ML-DFT-HSE06 gives tetragonal ordered Sn0.1Ge0.9 [No. 119] a predicted band gap of 0.5 eV.

ML-r²SCAN+rVV10 with HSE06 band edges predicts that Mo2C(101) (Pbcn)/Ca2Ge(100) (Pnma) (remark: this method failed a lab check) has an electron barrier of 0.2 eV.

ML-DD-RSH-CAM gives the Mg vacancy in tetragonal MgBeSn2As4 [No. 82] (remark: further charges may be stable) a transition level above valence band (+1/0) of 0.4 eV.

ML-DFT-r2SCAN predicts that barium dissolved at low concentration in aluminum has a heat of solution from its element of 3.2 eV.

ML-r²SCAN+rVV10 with HSE06 band edges gives YAg(110) (Pm-3m)/Y2SiO5(11-1) (C2/c) (remark: this method failed a lab check) an electron barrier of 1.3 eV.

ML-r²SCAN with HSE06's shift gives a-Ta15.5Al9.7Si7.1O67.6 (remark: a learned potential made the glass; this method failed a lab check) a predicted Tauc gap of 5.0 eV.

ML-DFT-r2SCAN predicts that tetragonal Mg22Be7Zn7TeS35 [No. 121] has a mean lattice thermal conductivity with one isotope of each element at 300 K by the Boltzmann equation in r2SCAN of 10 W/(m K).

ML-r²SCAN+rVV10 gives V(100) (Im-3m)/KMgH3(110) (Pm-3m), lattice match 2 (remark: this method failed a lab check) a work of separation of 1.7 J/m².

ML-DFT-r2SCAN gives LiAgSiF6 [P-31c] a predicted band gap of 3.8 eV.

ML-r²SCAN with HSE06 band edges gives the NiSb2/BeTe(001) interface (remark: this method failed a lab check) an electron barrier of 2.0 eV.

an ML model of the study of adsorption in HSE06 (starting from r²SCAN's structures) predicts that the (021) surface of LiSn3 [Cmmm] has an adsorption energy of CO by HSE06 of -0.3 eV.

ML-DFT-r2SCAN predicts that cubic Zr3BiC (110) [No. 221] has a work function of 3.1 eV.